crystal & space group & method & long-wavelength index of refraction \\
\hline
C$_9$H$_{13}$Cl$_2$CuCo$_3$ & P$\bar{1}$ & ML-r2SCAN+rVV10 shifted to the HSE06 gap & 1.92 \\